Estimates, from a fitted model

compound | ML-estimated bandgap [electronvolts]
GdP2H6Cl3: 4.31
Pb<sub>0.3</sub>Ge<sub>0.7</sub>Bi<sub>2</sub>Te<sub>4</sub>: 0.19
Lu<sub>0.9</sub>Nd<sub>0.1</sub>PO<sub>4</sub>: 8.44
BaGd<sub>2</sub>O<sub>4</sub>: 4.92
Sr6B(CBr2)2Br3: 1.77
BAs<sub>0.94</sub>Bi<sub>0.06</sub>: 1.61
CsLaHgTe<sub>3</sub>: 1.87
Rb<sub>2</sub>H<sub>4</sub>Mg: 4.72
Sn0.99Ge0.01S: 1.13
BiZn<sub>2</sub>O<sub>2</sub>(PO<sub>4</sub>): 3.31
orthorhombic RbPbIn<sub>3</sub>O<sub>7</sub> (Pna2<sub>1</sub>, no. 33): 2.42
AlGaTe<sub>2</sub>: 1.63
Ga<sub>0.81</sub>Sb<sub>1.19</sub>Se<sub>0.3</sub>: 0.59
Ni<sub>2</sub>TeO<sub>4</sub>: 3.13
Rb(AsSe<sub>2</sub>)<sub>2</sub>: 1.65
Ga0.19In1.81Se3: 1.85